# Surrogate-model predictions

Calculations on interstitial vanadium diffusion in hexagonal Fe₅V₆ [No. 194] (path: the easiest) with ML-r2SCAN on a learned potential's paths yield a migration barrier of 0.6 eV.
Calculations on MoNbSnC [P-6m2] with ML-r²SCAN yield a plasma frequency of 5.3 eV.
Calculations on the (20-1) surface of SrO2 [P2/m] (from the bulk band edges) with ML-HSE06 yield an ionization energy of 5.4 eV.
With ML-r²SCAN, we obtain for the (21-34) surface of TlGaO3 [R-3] an ionization energy of 6.6 eV.
Calculations on a-Te-Ga-Al-Se (15 at.% Ga, 8 at.% Al and 4 at.% Se, balance Te) with ML-r2SCAN+D3 (remark: a learned potential made the glass) yield a predicted gap without tail states of 1.0 eV.
Calculations on amorphous Ge72Ca28 oxynitride with 53% N with ML-r2SCAN+rVV10 (remark: a learned potential made the glass) yield a Young's modulus of 97 GPa.
With an ML model of the study of a defect (r2SCAN+rVV10, against HSE06's band edges), we obtain for a Ti dopant on a Ge site in tetragonal MgGeSb₂ [No. 122] (remark: further charges may be stable) a defect's formation energy in mid-gap, under the growth that favours it of 1.3 eV.
Calculations on the (110) surface plane of orthorhombic GaK₃P₂ [No. 72] with ML-r²SCAN yield a surface energy of 0.3 J/m2.
Calculations on Li2V7Ni3B4O20 [P2/m] with ML-r2SCAN+U yield a predicted band gap of 0.5 eV.
With ML-r2SCAN+rVV10, we obtain for monolayer BiOI on VS2 a unrelaxed work of separation of 0.3 J/m².
With ML-r²SCAN, we obtain for a-La₂₇.₄Si₁₃.₅O₄₁.₄N₁₇.₇ (remark: a learned potential made the glass) a formation energy of -2.8 eV/atom.
With ML-r²SCAN, we obtain for rhombohedral Y₉La₂Ba [No. 166] a bulk modulus of 32 GPa.